Estimates, from a fitted model

Quick answer: the lanthanum nickel oxide La2Ni2O5 has a room-temperature ML-estimated mean atomic volume of 13.6 Å³ per atom.
Ce3FeSb5 is characterized by an ML-estimated lattice thermal conductivity of 1.99 W/(m K).
CePdSi features an ML-estimated Debye temperature Θ_D of 222 K.
The ML-estimated lattice constant a of KYbO2 [R-3m] takes the value 3.593 Å.
the hafnium indium potassium selenide Hf2InKSe6 (RT): ML-estimated band gap energy = 1.71 electron-volts